# Machine-learning estimates for possibly hypothetical materials (not calculations)

We ran ML-r²SCAN on Ba$_{3}$Pd$_{4}$Mg$_{2}$ (C2/m) and found that its reflectance at a wavelength of 633 nm is 48.7 %.

When Sr$_{3}$Hf$_{2}$In$_{7}$WAu$_{7}$ (R$\bar{3}$m) is calculated with ML-r²SCAN, the reflectance at a wavelength of 633 nm is 57.5 %.

We ran ML-r²SCAN on HfIrCu (Pnma) and found that its reflectance at a wavelength of 633 nm is 54.1 %.

We ran ML-r²SCAN on Ca3La16CuNi6 (P2) and found that its reflectance at a wavelength of 633 nm is 61.6 %.

When La2Ir7Au12 (P-6) is calculated with ML-r²SCAN, the reflectance at a wavelength of 633 nm is 60.0 %.

When Y$_{2}$PdRu$_{3}$In$_{2}$ (P3m1) is calculated with ML-r²SCAN, the reflectance at a wavelength of 633 nm is 59.9 %.

When YGaSn (P6$_{3}$/mmc) is calculated with ML-r²SCAN, the reflectance at a wavelength of 633 nm is 55.2 %.

When Sr$_{2}$Co$_{4}$AgAs$_{3}$ (P$\bar{4}$m2) is calculated with ML-r²SCAN, the reflectance at a wavelength of 633 nm is 48.9 %.

When Mg$_{6}$GaO$_{5}$ (Immm) is calculated with ML-r²SCAN, the reflectance at a wavelength of 633 nm is 45.8 %.

When Nd$_{2}$BiO$_{2}$ (I4/mmm) is calculated with ML-r²SCAN, the reflectance at a wavelength of 633 nm is 49.0 %.

When TaVCu$_{6}$ (P4/mmm) is calculated with ML-r²SCAN, the reflectance at a wavelength of 633 nm is 56.1 %.

When BaLa10Ge9Pt10 (Cmcm) is calculated with ML-r²SCAN, the reflectance at a wavelength of 633 nm is 46.6 %.

We ran ML-r²SCAN on Zn$_{2}$Y$_{3}$Al (P$\bar{4}$m2) and found that its reflectance at a wavelength of 633 nm is 54.5 %.

We ran ML-r²SCAN on LaPt4Sb2 (P6/mmm) and found that its reflectance at a wavelength of 633 nm is 50.3 %.

When Cs$_{2}$Ag$_{3}$ (P$\bar{3}$m1) is calculated with ML-r²SCAN, the reflectance at a wavelength of 633 nm is 40.2 %.

We ran ML-r²SCAN on Y2Pd3CuTe4 (P-4m2) and found that its reflectance at a wavelength of 633 nm is 42.2 %.